These calculated values have been blurred a little, so none is exact.

Density functional theory with approximate r2SCAN puts the upper-bound migration barrier for 3D percolation for diffusion of interstitial boron in bulk 2H-WSe$_{2}$ (P6$_{3}$/mmc, no. 194, 1+ charge state) at 1.48 eV.
When As migration by the interstitial mechanism in SnO (P4/nmm, tetragonal, charge -1) is treated with approximate r2SCAN, the upper-bound migration barrier for 3D percolation is about 1.26 eV.
The entry for the beryllium–vacancy complex (Be$_\text{Ga}$–V$_\text{In}$) in CuAu-I ordered InGaAs$_{2}$ (atomically ordered alloy) (remark: Be_Ga–v_In can rearrange into a lower defect) records the approximate HSE06 metastable (−/2−) level's depth below the conduction band minimum as about 0.4 eV.
Approximate HSE06 complex binding energy for neutral defects (> 0 is attractive) for C on O's site next to Ga on Si's site in α-quartz SiO2 (P3221) (remark: C_O–Ga_Si can rearrange into a lower defect): about 2.94 eV.
Based on approximate r2SCAN (Ansatz, on a learned potential's structure, coarse mesh), the segregation energy normalised per defect for a Mo Σ3(112) grain boundary with C at interstitial site 2 (3-fold supercell) is estimated at about -1.72 eV.
The approximate r2SCAN+rVV10 with HSE06 band edges functional places the p-type Schottky barrier height for trigonal Pr$_{2}$O$_{3}$(0001) with a cubic Ni(111) overlayer (remark: this method failed a lab check: a barrier's change between two metals on one substrate; 4f levels left out) at 3.57 eV.
The value we adopt for the approximate r2SCAN unrelaxed interfacial separation energy per unit area of crystalline Ta3WN4 on amorphous HfO2 with 2 O/nm² between them (remark: a learned potential made the glass) is about 2.93 J m-2.
In approximate r2SCAN, the lowest calculated energy vs. the NN pair (charge +1, separation 4.54 Å) associated with La on Hf's site next to W on Hf's site in monoclinic HfO2 (P21/c) is 0.4 eV.
Within the approximate r2SCAN approximation, the dopant energy when replacing gallium in the seventh atomic layer on the GaAs side, referenced to the principal interface site for Al- or Ga-site Sc at the Al$_{0.25}$Ga$_{0.75}$As-on-GaAs(001) interface (1.56·10¹⁴ at./cm²) takes the value about 0.1 eV.
Estimated (0/−) level relative to the valence band maximum for the sulfur–zinc complex (S$_\text{Si}$–Zn$_\text{Si}$) in Si-I (remark: at or just beyond a band edge in HSE06) (approximate r2SCAN): about 1.21 eV.
Approximate HSE06 | diffusion of titanium-site hafnium via titanium vacancies in anatase TiO$_{2}$ (I4$_{1}$/amd, no. 141, 4- charge state) (remark: The r2SCAN search in 216 sites also met a path whose top is at only about 2.3 eV) | energy at the top of the highest solute-atom jump | 2.61 eV
In this work, the impurity segregation energy (interface minus bulk In$_{0.5}$Ga$_{0.5}$As) for Cl as an interstitial at the interface of In0.5Al0.5As on In0.5Ga0.5As(001) (1.44×10¹⁴ per cm²) at the approximate r2SCAN level is -0.22 eV.
Going by approximate r2SCAN with HSE06 band edges, the n-type Schottky barrier height for a CoIn$_{2}$ contact on ZnO(10$\bar{1}$0) (remark: this method failed its lab check) should be about 0.01 eV.
